Estimated by a model fitted to DFT

Q: What does estimated r²SCAN+rVV10 give for the β-NaN₃(011̄2)/tetragonal barium tungstate (101) interface?
A: The work of separation is 0.34 J/m².

Task: estimate the estimated r²SCAN+rVV10 result for the fcc copper(111)/tetragonal chromium dioxide (101) interface.
Answer: work of separation 1.99 J/m²

Task: estimate the estimated r²SCAN+rVV10 result for the C15 YRh₂(111)/orthorhombic yttrium orthoaluminate (110) interface (remark: this method failed a lab check: work of separation).
Answer: work of separation 2.47 J/m²

Q: What does estimated r²SCAN+rVV10 give for the β′-NbRu(101)/fcc thorium(111) interface?
A: The work of separation is 3.4 J/m².

Task: estimate the estimated r²SCAN+rVV10 result for the cubic yttrium dodecaboride (110)/trigonal barium antimonate (101̄1) interface (remark: this method failed a lab check: work of separation).
Answer: work of separation 2.53 J/m²

Task: estimate the estimated r²SCAN+rVV10 result for Fd-3m NdPt2(110) on Pm-3m ThTe(110).
Answer: work of separation 2.91 J/m²

Task: estimate the estimated r²SCAN+rVV10 result for the WC-type zirconium monotelluride (101̄0)/double perovskite tricalcium tungstate (010) interface (remark: this method failed a lab check: work of separation).
Answer: work of separation 0.34 J/m²

Q: What does estimated r²SCAN+rVV10 give for Fm-3m PrH2(111) on Fm-3m CoSi2(110)?
A: The work of separation is 2.3 J/m².

Task: estimate the estimated r²SCAN+rVV10 result for the half-Heusler niobium iron antimonide (110)/cubic cesium chloride (100) interface.
Answer: work of separation 0.91 J/m²

Task: estimate the estimated r²SCAN+rVV10 result for the D0a TaNi₃(001)/tetragonal tin(100) interface.
Answer: work of separation 2.89 J/m²

Q: What does estimated r²SCAN+rVV10 give for the rhombohedral PdCoO₂(0001)/hexagonal lithium phosphide (0001) interface (remark: this method failed a lab check: work of separation)?
A: The work of separation is 2.61 J/m².

Q: What does estimated r²SCAN+rVV10 give for the L12 trinickel silicide (100)/fcc platinum(100) interface?
A: The work of separation is 4.91 J/m².

Task: estimate the estimated r²SCAN+rVV10 result for the hexagonal vanadium phosphide (101̄0)/cubic gallium antimonide (100) interface (remark: this method failed a lab check: work of separation).
Answer: work of separation 1.6 J/m²

Task: estimate the estimated r²SCAN+rVV10 result for the fcc nickel(111)/trigonal aluminum phosphate (0001) interface (remark: this method failed a lab check: work of separation).
Answer: work of separation 1.63 J/m²

Q: What does estimated r²SCAN+rVV10 give for the rhombohedral nickel(II) sulfide (112̄0)/cubic YPt₃(111) interface?
A: The work of separation is 2.13 J/m².

Task: estimate the estimated r²SCAN+rVV10 result for the cubic Ni₃Ge(111)/trigonal BaMg₂P₂(0001) interface (remark: this method failed a lab check: work of separation).
Answer: work of separation 1.58 J/m²